Surrogate-model predictions

According to ML-HSE06, the beryllium-fluorine pair (Be_Sn–F_i) in romarchite (SnO) (remark: shallow levels aren't counted) has a transition level below conduction band (0/-1) of 0.36 eV. According to ML-predicted HSE06, W on Ga's site next to interstitial Cu in zinc-blende GaP [F-43m] (remark: shallow levels aren't counted) has a transition level above valence band (0/-1) of 2.1 eV. At the ML-HSE06 level, the cobalt-fluorine pair (Co_i–F_i) in diamond (C) (remark: shallow levels aren't counted) shows a transition level above valence band (0/-1) of 4.88 eV. According to ML-predicted HSE06, Al on Ga's site next to Mo on Ga's site in beta-Ga2O3 [C2/m] has a binding energy (positive if they attract) (between neutral defects) of -0.01 eV. According to ML-predicted HSE06, the carbon-iodine pair (C_O–I_O) in baddeleyite-type HfO2 has a binding energy (positive if they attract) (Fermi level at the conduction band's bottom) of 0.31 eV. According to surrogate r2SCAN, zinc diffusing interstitially in monoclinic ZrO2 [P2_1/c] (q = +2) has a migration barrier of 2.22 eV. At the ML-estimated r2SCAN level, lutetium diffusing interstitially in ordered zinc-blende SiGe [F-43m] (q = +3) shows a migration barrier of 1.67 eV. At the ML-estimated HSE06 level, the fluorine-oxygen pair (F_i–O_i) in α-quartz SiO2 shows a binding energy (positive if they attract) (F_i(0) + O_i(+1) → F_i–O_i(+1)) of 1.4 eV. At the surrogate HSE06 level, the antimony-vacancy pair (Sb_Ga–V_Ga) in CuAu-type InGaAs2 (an ordered alloy) shows a binding energy (positive if they attract) (Sb_Ga(+2) + v_Ga(-2) → Sb_Ga–v_Ga(0)) of 1.2 eV. According to surrogate r2SCAN, zirconium diffusing interstitially in rhombohedral LiTaO3 [R3c] (q = +2) has a migration barrier of 1.98 eV. At the surrogate HSE06 level, the manganese-tantalum pair (Mn_Ga–Ta_Ga) in wurtzite GaN [P6_3mc] (remark: shallow levels aren't counted) shows a transition level above valence band (+1/0) of 2.84 eV. According to ML-HSE06, Ca on Sr's site next to Si on Sr's site in tetragonal SrTiO3 [I4/mcm] has a binding energy (positive if they attract) (Fermi level at the host's own trapped hole's level) of -0.01 eV. According to ML-HSE06, the fluorine-titanium pair (F_O–Ti_Be) in bromellite (BeO) (remark: shallow levels aren't counted) has a transition level above valence band (+2/+1) of 4.19 eV. At the estimated HSE06 level, S on N's site next to interstitial vanadium (V, which isn't a vacancy) in BN [F-43m] shows a binding energy (positive if they attract) (S_N(+1) + vanadium_i(0) → S_N–vanadium_i(+1)) of 0.51 eV. At the estimated HSE06 level, the palladium-nickel pair (Pd_Si–Ni_i) in diamond cubic Si [Fd-3m] shows a binding energy (positive if they attract) (Pd_Si(0) + Ni_i(0) → Pd_Si–Ni_i(0)) of 0.5 eV. At the surrogate HSE06 level, the chlorine-vacancy pair (Cl_As–V_Ga) in zinc-blende GaAs [F-43m] shows a binding energy (positive if they attract) (Cl_As(+2) + v_Ga(-3) → Cl_As–v_Ga(-1)) of 2.7 eV.